Estimates from a network trained on simulations for materials that may not exist (not calculations).

Calculations on the (100) surface of HfCr2 (Fd-3m) with ML-r2SCAN yield a work function of 3.8 eV. With ML-r²SCAN with HSE06 band edges, we obtain for scandium-site magnesium (Mg(Sc)) in O2 Sc1 Se1 Y1 (P21/m) (growth conditions most conducive to defect formation) (remark: further charges may be stable) a formation energy with Fermi level in mid gap of 0.1 eV. Calculations on a neutral missing palladium atom (v(Pd)) in Ca6 Pd1 Si2 (P-62m) (palladium chemical potential at its upper limit) with ML-r2SCAN yield a formation energy of 1.9 eV. Calculations on GaP (001) covered by TiIr with ML-r2SCAN yield an interface energy of 0.6 J/m². Calculations on the (0001) surface of CuY2Os9 (R-3m) with ML-BEEF-vdW, on RPBE's structures yield an adsorption energy of CH3 by BEEF-vdW of 0.3 eV. With ML-r²SCAN and r²SCAN+rVV10, we obtain for Sn3Se7 (P1) a static dielectric constant of 14. With ML-r²SCAN+rVV10, we obtain for Ga1 S2 Te3 Y6 (C2/m) an estimated band gap of 0.0 eV. Calculations on a-LaSiB (atomic ratio La:Si:B = 55:12:33) with ML-r2SCAN (remark: a learned potential made the glass; the modulus is about 15% above a fully relaxed glass's) yield a Young's modulus of 41 GPa.